# Machine-learning estimates for real and hypothetical materials

lithium chromium vanadium oxide Li3CrV2O6 (No. 12)
functional: ML-r2SCAN+U, with HSE06's ε∞
static ε_r: 15.0